Predictions of a model fitted to DFT for possibly hypothetical materials.

[ML-r2SCAN+U] BaVF4 [Cmcm]: G = 24 GPa
[ML-DFT (r2SCAN)] Sc2CsInS4 [Cmcm], at 300 K: isotopically pure lattice thermal conductivity = 1.4 W/m-K
[ML-DFT (r2SCAN)] LiAl2TaO6 [R3] (remark: without LO-TO splitting): highest-frequency Γ mode without LO–TO splitting = 833 cm⁻¹
[ML-DD-RSH-CAM with spin-orbit coupling] RaMg₂Se₃ [Ama2, No. 40]: predicted E_gap = 3.8 eV
[an ML model of a dielectric-dependent hybrid+SOC] NaSbO₃/SrGeO₃ heterojunction, coherently strained to (001)-oriented SrGeO₃ (remark: this method failed a lab check): valence-band edge of NaSbO₃ above that of SrGeO₃ = -1.0 eV
[ML-DFT (r2SCAN)] Fr₂PbW₃O₁₂ [R3̄m, No. 166]: effective mass (holes) = 2.7 m₀
[ML-DFT (r2SCAN)] HfO₂ covered by Pd₃Sr, with 2 O/nm² at the interface (remark: a learned potential made the glass): unrelaxed interfacial separation energy per unit area = 2.7 J/m^2
[ML-DFT (r2SCAN)] Ta₂CoNiB₂ [Pmc2₁, No. 26]: ΔE_f = -0.6 eV/atom
[ML-HSE06+SOC] InAlAs (In fraction 0.75)/GaSb heterojunction, coherently strained to (110)-oriented InAs (remark: this method failed a lab check): conduction-band edge of GaSb above that of In₀.₇₅Al₀.₂₅As = 0.7 eV
[ML-r2SCAN, from the Fermi surface] MgTi₄C₃ [R3̄m, No. 166]: direction-averaged plasma frequency = 2.6 eV
[ML-DFT (r2SCAN)] PtAu₂Zn₃(1 0 0) surface [C2/c, No. 15]: surface energy = 1.0 J/m^2
[ML-r2SCAN+rVV10] stack of two AuSe monolayers (remark: this method failed a lab check): work of separation = 0.40 J/m^2
[ML-r2SCAN+U] PrEuTiO₄ [Pc, No. 7] (remark: without LO-TO splitting): highest-frequency Γ mode without LO–TO splitting = 656 cm⁻¹
[ML-r2SCAN+rVV10 with HSE06 band edges] LaNbO₄(010) [C2/c] on GeO₂(101̄1) [P3₁21]: valence-band edge of LaNbO₄ above that of GeO₂ = 0.9 eV
[an ML model of a dielectric-dependent hybrid+SOC] AgTaO₃/K₀.₅Na₀.₅NbO₃ heterojunction, coherently strained to (001)-oriented KNb₀.₂₅Sb₀.₇₅O₃ (remark: this method failed a lab check): valence-band edge of AgTaO₃ above that of K₀.₅Na₀.₅NbO₃ = 0.4 eV
[ML-r2SCAN+rVV10] USbSeOF₁₅ [P2₁/c, No. 14]: electron effective mass m* = 48 m₀
[ML-DFT (r2SCAN)] ZrAl3 on CdTe(001): specific interface energy γ_i = 0.8 J/m^2
[ML-r2SCAN+rVV10] Fr₂CdGa [P1̄, No. 2]: G = 5 GPa
[ML-r2SCAN+rVV10] Pm-3m K3OI(100) on Cmcm Ta3N5(001), fit 2 (remark: this method failed a lab check): work of separation = 2.3 J/m^2
[ML-r2SCAN+rVV10 with HSE06 band edges] monolayer ZrSe₂/Cd(101̄0) (remark: this method failed a lab check): n-SBH = 0.2 eV
[ML-DFT (r2SCAN)] In₄Ir₂Sb [Cmcm, No. 63]: predicted E_gap = 0.0 eV
[ML-DFT (r2SCAN)] Hf2Fe3Sb [P-3m1]: predicted E_gap = 0.0 eV
[ML-hybrid DFT (HSE06)] sillenite Bi₁₂SiO₂₀(3 0 1) surface, from the bulk band edges: E_vac − E_VBM = 6.0 eV
[ML-DFT (r2SCAN)] amorphous Si50La50 oxide (remark: a learned potential made the glass): predicted bandgap with tail states = 4.5 eV